Surrogate-model predictions

* ZB gallium arsenide, N–Fe complex (N_{As}–Fe_{Ga}): ML-predicted HSE06 hybrid DFT (remark: shallow levels aren't counted) E(0/-1) - E_VBM 0.37 eV
* wurtzite zinc oxide (P6₃mc), K–vacancy complex (Kᵢ–V_{Zn}): estimated HSE06 hybrid DFT (remark: shallow levels aren't counted) E(+1/0) - E_VBM 0.17 eV
* cubic Y2O3 (Ia-3), interstitial F next to interstitial Fe: surrogate HSE06 hybrid DFT (remark: shallow levels aren't counted) E(+2/+1) - E_VBM 1.62 eV
* monoclinic hafnium oxide, Se–Nb complex (Se_{O}–Nb_{Hf}): ML-HSE06 hybrid DFT (remark: shallow levels aren't counted) E(+3/+1) - E_VBM 1.56 eV
* 2H-tungsten diselenide, O–H complex (Oᵢ–Hᵢ): ML-HSE06 hybrid DFT (remark: shallow levels aren't counted) E(+1/-1) - E_VBM 0.72 eV
* rutile tin dioxide, vacancy–W complex (V_{Sn}–W_{Sn}): ML-estimated HSE06 hybrid DFT (remark: shallow levels aren't counted) E(-1/-2) - E_VBM 2.16 eV
* ordered Hf₀.₅Zr₀.₅O₂ (Pc), Zn–Sc complex (Zn_{Hf}–Sc_{Hf}), alloy in an ordered configuration: ML-HSE06 hybrid DFT (remark: shallow levels aren't counted) E(0/-1) - E_VBM 0.99 eV
* hexagonal La2O3 (P-3m1), C on O's site next to Ca on La's site: estimated HSE06 hybrid DFT (remark: shallow levels aren't counted) E(+3/+1) - E_VBM 3.1 eV
* zinc-blende gallium antimonide, Cr–Sn complex (Crᵢ–Sn_{Ga}): ML-predicted HSE06 hybrid DFT (remark: shallow levels aren't counted) E(+2/+1) - E_VBM 0.18 eV
* molybdenite (molybdenum disulfide) (P6₃/mmc), N–Al complex (N_{S}–Al_{Mo}): ML-estimated HSE06 hybrid DFT (remark: shallow levels aren't counted) E(-2/-3) - E_VBM 1.06 eV
* diamond cubic Si (Fd-3m), Pt on Si's site next to interstitial Ni: ML-estimated HSE06 hybrid DFT (remark: shallow levels aren't counted) E(0/-1) - E_VBM 0.82 eV
* rock-salt magnesium oxide, Cu–Re complex (Cuᵢ–Re_{Mg}): ML-HSE06 hybrid DFT (remark: shallow levels aren't counted) E(+3/+2) - E_VBM 2.94 eV